| Crystal | Space group | System | Theory | Remark | Result |
|---|---|---|---|---|---|
| Sc7Zn | Fm-3m, cubic | - | ML-DFT (r2SCAN) | - | E_f 0.00 eV atom⁻¹ |
| amorphous germanium-antimony-selenium (32 at.% Ge, 32 at.% Sb and 36 at.% Se) | - | - | ML-r²SCAN+D3 | a learned potential made the glass | ΔEf -0.04 eV atom⁻¹ |
| BaSr2Y5In10(10-11) surface | R-3m, rhombohedral | - | ML-DFT (r2SCAN) | - | work function Φ 3.20 eV |
| Tl2SiS4 | P-1, triclinic | - | ML-r²SCAN+rVV10 | - | isotope-pure κph at room temperature, averaged over directions (BTE, r2SCAN) 0.44 W/m·K |
| NiAs2 on ZnO(000-1) | - | - | ML-DFT (r2SCAN) | - | interfacial energy 1.46 J/m2 |
| Li5Be3H2CO8 | Cm, monoclinic | - | ML-DFT (r2SCAN) | - | static relative permittivity 5.93 |
| Th2CAs | Cccm | - | ML-r²SCAN+rVV10 | - | B0 118 GPa |
| ordered In0.5Ga0.5Sb | P-4m2, tetragonal | Li_{i} | an ML model of the study of a defect (r²SCAN+rVV10, against HSE06's band edges) | further charges may be stable | E_form (mid-gap Fermi level, growth conditions favoring the defect) 0.27 eV |
| Na2O2·8H2O | C2/c | - | ML-DFT (r2SCAN) | - | static relative permittivity 5.41 |
| Fe2NiGe2 | Pmma, orthorhombic | - | ML-DFT (r2SCAN) | without LO-TO splitting | highest phonon wavenumber at q = 0 (without LO–TO splitting) 324 cm^-1 |
| a-Al29.2Hf7.4La7O31N25.4 | - | - | ML-r²SCAN+rVV10 | a learned potential made the glass | E-modulus 147 GPa |
| 1L-WSSe (Se side down)/Zr(0001) interface | - | - | ML-r²SCAN+rVV10 with HSE06 band edges | this method failed a lab check | electron injection barrier 0.73 eV |